crystal; symmetry; system; theory; result
eta-Ti4Zn2N; -; (111) face; an ML model of the study of adsorption in HSE06+D4 (starting from r2SCAN's structures); F adsorption energy (HSE06+D4) -3.15 eV
WRu2Ca; P4/mmm; (001) surface; ML-RPBE; CO adsorption energy (RPBE) -1.48 eV
Al3 Mn1 Te4; R-3m; (21-31) face; ML-RPBE; CO adsorption energy (RPBE) -0.42 eV
Er2 Pd3 Si5; C2/c; (11-2) face; ML-RPBE; CO adsorption energy (RPBE) -0.73 eV
Nb3Rh3Pd2; Pmmm; (111) surface; ML-DFT (r2SCAN); *CH3 adsorption energy ΔE from r2SCAN -0.12 eV
In5 Li1 Se8; P-42m; (001) face; an ML model of the study of adsorption in HSE06+D4 (starting from r2SCAN's structures); CO adsorption energy (HSE06+D4) -0.34 eV
Ca1 N2 Ti1; R-3m; (01-15) face; ML-DFT (r2SCAN); *OH adsorption energy ΔE from r2SCAN -0.74 eV
Ba2 K1 Na1 S3; R3m; (0001) face; ML-RPBE; RPBE ΔE_ads(*N) 2.34 eV